Machine-learning estimates, not calculations

| Compound | Method | Remark | Result |
|---|---|---|---|
| Im-3m Ta(110) on Pm-3n Nb3Ge(100) | ML-estimated r2SCAN+rVV10 | - | work of separation (WoS) 4.29 J m-2 |
| interface between La (111) and ZrO2 (210) (polar orthorhombic hafnia type) | ML-estimated r2SCAN+rVV10 | this method failed a lab check: a work of adhesion's change between two substrates | interfacial cleavage energy 1.83 J m-2 |